Surrogate-model predictions

formula	symmetry	case	method	remark	result
monoclinic hafnium(IV) oxide	-	cobalt in an interstitial position neighboring a sulfur-for-oxygen substitution	surrogate HSE06	shallow levels aren't counted	(7+/8+) defect level above the top of the valence band 0.49 eV
SiC	F-43m	P migration by the interstitial mechanism, 3C, charge +2	ML-predicted r2SCAN	-	migration barrier 2.18 eV
β-gallium sesquioxide	-	vanadium in an interstitial position neighboring a calcium-for-gallium substitution	surrogate HSE06	-	binding energy of the complex (energy released on pairing) for (Ca_Ga–vanadium_i)•• from Ca_Ga′ + vanadium_i••• 1.46 eV
zinc blende Si0.5Ge0.5	-	palladium-for-germanium substitution neighboring an arsenic-for-silicon substitution, an ordered alloy	estimated HSE06	-	binding energy of the complex (energy released on pairing) for Fermi level at the valence band maximum 0.3 eV
fluorite-type calcium difluoride	Fm-3m, no. 225	interstitial sulfur diffusion, q=-2	surrogate HSE06	-	migration barrier 1.09 eV
diamond-cubic carbon	Fd-3m, no. 227	interstitial zirconium diffusion, q=+2	ML-r2SCAN	-	migration barrier 2.81 eV
zircon-type hafnium(IV) silicate	-	vacant oxygen site neighboring a lutetium-for-hafnium substitution	ML-HSE06	-	binding energy of the complex (energy released on pairing) for (Lu_Hf–Va_O)• from Lu_Hf′ + Va_O•• 0.95 eV
bulk 2H-tungsten(IV) sulfide	P6_3/mmc, no. 194	interstitial zirconium diffusion, q=+1	estimated r2SCAN	-	migration barrier 1.52 eV
elemental silicon	-	sodium in an interstitial position neighboring chromium in an interstitial position	ML-estimated HSE06	-	binding energy of the complex (energy released on pairing) for (Cr_i–Na_i)• from Cr_i× + Na_i• 0.3 eV
rutile tin(IV) oxide	-	sulfur-for-oxygen substitution neighboring an indium-for-tin substitution	surrogate HSE06	-	binding energy of the complex (energy released on pairing) for (In_Sn–S_O)• from In_Sn′ + S_O•• 1.21 eV
gallium monoarsenide	-	yttrium-for-gallium substitution neighboring a selenium-for-arsenic substitution	ML-estimated HSE06	-	binding energy of the complex (energy released on pairing) for (Se_As–Y_Ga)• from Se_As• + Y_Ga× 0.21 eV
gallium(III) antimonide	-	tantalum–vacancy pair moving on the gallium sublattice, q=+2	ML-HSE06	-	migration barrier 1.99 eV
germanium	-	interstitial bromine diffusion, q=+3	surrogate HSE06	-	migration barrier 1.87 eV
monoclinic zirconium(IV) oxide	-	carbon-for-zirconium substitution neighboring an aluminum-for-zirconium substitution	surrogate HSE06	-	binding energy of the complex (energy released on pairing) for neutral defects 0.98 eV
alpha-quartz GeO2	P3121	As on Ge's site next to interstitial Cl	ML-HSE06	-	binding energy of the complex (energy released on pairing) for (As_Ge–Cl_i)• from As_Ge• + Cl_i× 0.34 eV
indium monophosphide	-	manganese in an interstitial position neighboring a hafnium-for-indium substitution	surrogate HSE06	shallow levels aren't counted	(+/2+) defect level above the top of the valence band 0.68 eV